Estimates, from a fitted model

For each compound: ML-estimated mean atomic volume [Å³]; ML-estimated enthalpy of formation [eV/at.]; ML-estimated bulk modulus [GPa]
Sm₄Gd₂₁Pd₁₀ is 27.6 -0.56 52
Ca3B6H2O13 (P-1) is 9.88 -2.75 75
Na₂Pd₂O₅ is 11.80 -1.01 90
S₃Cu is 19.23 -0.10 40
Cs₂GeAs₂ is 36.5 -0.51 17
tetragonal LaH₃C₀.₉Li₀.₁SO₇ (P4₁) is 11.12 -1.89 51
orthorhombic SbH₃₆C₆I₆N₆Cl₃ (Cmme) is 13.51 -0.29 12
CoAgH₉C₇Cl₂ is 11.32 -0.08 14
CeISe is 32.7 -2.02 35
NaP3 is 23.3 -0.25 19
KBiIr2S5 is 21.0 -0.61 66
Ba₂Se is 40.5 -1.60 26
cubic Li₂AsIr (F4̄3m) is 13.47 -0.59 100
Tb₃TaWO₁₀ is 12.57 -3.35 170
K6NaSi2HO8 is 15.60 -2.35 43
Mg₀.₄₆Cu₀.₅₄Ti₂O₅ is 11.14 -2.94 170
monoclinic P₂S₅ (P2₁/c) is 25.0 -0.24 10
orthorhombic CrGdS₃ (Pnma) is 18.54 -1.61 100
CaTbBrO2 is 18.50 -3.35 71
Ir13Sn8P3 is 16.42 -0.32 200
rhombohedral RbYO₂ (R3̄m) is 16.94 -3.04 90
HfBa₃F₁₀ is 15.68 -4.21 58
B3C2F12Rb is 13.93 -2.55 9
GeC2Ir3 is 12.41 0.05 230